# Learned estimates of DFT results for possibly hypothetical materials

| formula | space group | theory | remark | minimal lattice thermal conductivity (k_min) [W m-1 K-1] |
|---|---|---|---|---|
| Ba3Ga2GeSi | Imm2, no. 44 | ML-r²SCAN | probably metallic, and in good metals electrons carry most of the heat | 0.46 |
| Ca4MgNb3O12 | Im-3m, no. 229 | ML-r²SCAN | probably metallic, and in good metals electrons carry most of the heat | 1.8 |